crystal  symmetry  case  functional  remark  result
Sr-Ca-Pt-Ga compound SrCaPt<sub>2</sub>Ga<sub>2</sub>  No. 164  -  ML-r2SCAN meta-GGA  -  Debye characteristic temperature 194 K
Sc-Zn-Pt compound Sc<sub>4</sub>ZnPt<sub>2</sub>  No. 166  -  ML-r2SCAN meta-GGA  probably metallic, and in good metals electrons carry most of the heat  minimum lattice thermal conductivity κ<sub>min</sub> 0.673 W/(m·K)
Y-Pd-Ba-Au compound Y<sub>2</sub>Pd<sub>4</sub>BaAu<sub>3</sub>  No. 115  -  ML-r2SCAN meta-GGA  -  interband ε<sub>2</sub> at 1 eV 25.9
Hf<sub>8</sub>VB<sub>24</sub>Mo<sub>7</sub>  No. 128  -  ML-r2SCAN meta-GGA  -  g(E<sub>F</sub>) 0.239 per eV per atom
AgFe(SO4)2  C2/m  -  ML-r²SCAN+U shifted to the HSE06 gap  -  RI at 589 nm 1.90
Zr<sub>79</sub>Ni<sub>12</sub>P<sub>9</sub> amorphous alloy  -  -  ML-r2SCAN meta-GGA  a learned potential made the glass  mean coordination number 12.1
tantalum gadolinium ruthenium boride (Ta<sub>2</sub>GdRu<sub>5</sub>B<sub>2</sub>)  No. 127  -  ML-r2SCAN meta-GGA  -  tensile modulus 327 GPa
copper aluminum oxide (Cu<sub>3</sub>AlO<sub>5</sub>)  No. 62  -  ML-r2SCAN meta-GGA  -  density 5.26 g/cc
BaCa2Cu2S8O4  P21/c  at 300 K  ML-r²SCAN+rVV10  -  κ<sub>ph</sub> with boundary scattering for 100 nm grains 0.80 W/(m·K)
titanium selenide (Ti<sub>11</sub>Se<sub>13</sub>)  No. 98  -  ML-r2SCAN meta-GGA  -  magnetic moment per atom 0.001 μB/atom
vanadium pentoxide (V<sub>2</sub>O<sub>5</sub>)  No. 59  neutral v<sub>O</sub>, O-rich conditions  ML-r²SCAN+rVV10  -  unrelaxed E<sub>form</sub> 3.89 eV
a-Al<sub>2</sub>O<sub>3</sub>-ZrO<sub>2</sub> (molar ratio 68.1:31.9)  -  -  ML-r²SCAN+rVV10  a learned potential made the glass  average bond length d<sub>avg</sub> 1.888 Å
barium platinum sulfide (Ba<sub>4</sub>PtS<sub>3</sub>)  No. 139  -  ML-r2SCAN meta-GGA  -  magnetic moment per atom 0.000 μB/atom
Y<sub>4</sub>MgOS<sub>6</sub>  No. 10  -  ML-r²SCAN shifted to the HSE06 gap  -  direct absorption coefficient at 589 nm 0.0 per μm
C<sub>12</sub>H<sub>12</sub>MgO<sub>6</sub>  No. 20  -  ML-r²SCAN+rVV10  -  dE_g/dP -122 meV/GPa
Na<sub>9</sub>Sr<sub>8</sub>Pa<sub>4</sub>Ag<sub>3</sub>Se<sub>24</sub>  No. 2  -  ML-r²SCAN+rVV10  -  predicted band gap with SOC 1.08 eV